According to ML-r2SCAN+rVV10, a (201) slab of cubic K₃O₃Y (space group P2₁3) has a surface energy σ of 0.62 J m-2.
According to ML-r2SCAN+U, monoclinic CrF₆Pr (space group P2₁/m) (remark: 4f levels left out) has an estimated band gap Eg of 3.97 eV.
At the ML-r²SCAN level, a (112̄) slab of monoclinic LaSc₃Te₆ (space group C2/m) shows an ionisation energy of 5.22 eV.
At the ML-r²SCAN level, cubic B₂KO₆Ta (space group Pa3̄) (temperature: 300) shows a direction-averaged phonon thermal conductivity of the isotopically pure crystal at 300 K from the Boltzmann transport equation with r2SCAN of 1.58 W/m·K.
According to ML-r²SCAN, a (011) slab of orthorhombic MnO₅Ti₂ (space group Cmcm) has a surface energy σ of 0.84 J m-2.
According to an ML model of a dielectric-dependent hybrid + spin-orbit coupling, BaTi0.5Ge0.5O3/Ba0.5Sr0.5TiO3 on PrScO3(001) (remark: this method failed a lab check) has a valence band offset ΔEv (positive if lower in Ba₀.₅Sr₀.₅TiO₃) of -0.14 eV.
At the ML-r2SCAN with HSE06 band edges level, the diamond (111)–Ni₃B interface (remark: this method failed a lab check) shows an n-type barrier height of 4.35 eV.
At the ML-r²SCAN level, orthorhombic Ge₂O₁₀OsSb (space group P2₁2₁2₁) shows a direction-averaged phonon thermal conductivity of the isotopically pure crystal at 300 K from the Boltzmann transport equation with r2SCAN of 4.7 W/m·K.
According to ML-r²SCAN, monoclinic La₄N₂Se₃ (space group C2/c) has a bulk modulus of 62 GPa.
According to ML-HSEsol, monoclinic Ca₅I₁₆Pb₂Sn (space group Cm) has a high-frequency dielectric constant ε∞ of 4.30.
According to ML-r2SCAN and r2SCAN+rVV10, triclinic AgHHf₂N₆ (space group P1) has an ε(0) of 16.7.
At the ML-r2SCAN with HSE06 band edges level, interstitial H in NaBiSn3(PO4)6 (space group R3) (remark: further charges may be stable) shows an acceptor ionization energy (0/-1) of 3.26 eV.